Estimates for ideal, clean interfaces

When orthorhombic TiGe2(010) on top of tetragonal CrO2(101) is calculated with surrogate r2SCAN+rVV10, the work of separation (WoS) is 2.5 J/m2.
When hexagonal NbAu2(10-10) on top of hexagonal Zr5Al3C(10-11) is calculated with surrogate r2SCAN+rVV10, the work of separation (WoS) is 4.4 J/m2.